Machine-learning estimates, not calculations

{"formula": "TaN-terminated Ta2N (10−11) (ε-Fe2N structure)–TiAl (101) interface", "xc": "ML-r2SCAN+rVV10", "remark": "this method has passed no lab check, and failed one on pairs that react", "separation work [J/m²]": 3.1}
{"formula": "LaNi2 (111) on hexagonal CdSe (0001)A", "xc": "ML-r2SCAN+rVV10", "remark": "this method failed a lab check: work of separation", "ideal work of separation (W_sep) [J/m²]": 1.86}
{"formula": "Ta-terminated TaN (0001) (ε-TaN structure)–Ga (010) interface", "xc": "ML-r2SCAN+rVV10", "remark": "this method has passed no lab check, and failed one on pairs that react", "separation work [J/m²]": 4.15}
{"formula": "Ni2In3 (10-10) on Nb2GaC (0001)", "xc": "ML-r2SCAN+rVV10", "ideal work of separation (W_sep) [J/m²]": 3.81}
{"formula": "Mo2GaC (0001) on B6O (10-11)", "xc": "ML-r2SCAN+rVV10", "remark": "this method failed a lab check: work of separation", "ideal work of separation (W_sep) [J/m²]": 4.22}
{"formula": "Be (10-10) on Hf (10-11)", "xc": "ML-r2SCAN+rVV10", "ideal work of separation (W_sep) [J/m²]": 3.8}
{"formula": "InP (100) on BaO2 (001)", "xc": "ML-r2SCAN+rVV10", "ideal work of separation (W_sep) [J/m²]": 0.5}
{"formula": "C2/m Zn2V2O7(021) on C2/m PaOBr3(10-1)", "xc": "ML-r2SCAN+rVV10", "ideal work of separation (W_sep) [J/m²]": 0.24}
{"formula": "C2/c Cu6Sn5(100) on Fm-3m KH(110)", "xc": "ML-r2SCAN+rVV10", "remark": "this method failed a lab check: work of separation", "ideal work of separation (W_sep) [J/m²]": 0.91}
{"formula": "Bi2TeO5 (100) on tetragonal HfO2 (100)", "xc": "ML-r2SCAN+rVV10", "ideal work of separation (W_sep) [J/m²]": 1.07}
{"formula": "Pnma TiB(001) on Pnma Pt2Ge3(001)", "xc": "ML-r2SCAN+rVV10", "ideal work of separation (W_sep) [J/m²]": 3.27}
{"formula": "KSnAs (10-10) on LaSeF (10-10)", "xc": "ML-r2SCAN+rVV10", "ideal work of separation (W_sep) [J/m²]": 0.48}
{"formula": "Ba2ZnAs2 (010) on Sr4P2O (001)", "xc": "ML-r2SCAN+rVV10", "ideal work of separation (W_sep) [J/m²]": 1.11}
{"formula": "Zr2InN (10-10) on Er2O2Se (0001)", "xc": "ML-r2SCAN+rVV10", "remark": "this method failed a lab check: work of separation", "ideal work of separation (W_sep) [J/m²]": 1.14}
{"formula": "Fm-3m Co2MnSi(111) on Pnma BaSi2O5(100)", "xc": "ML-r2SCAN+rVV10", "remark": "this method failed a lab check: work of separation", "ideal work of separation (W_sep) [J/m²]": 0.47}
{"formula": "MnPt (001) on Al (110)", "xc": "ML-r2SCAN+rVV10", "ideal work of separation (W_sep) [J/m²]": 3.64}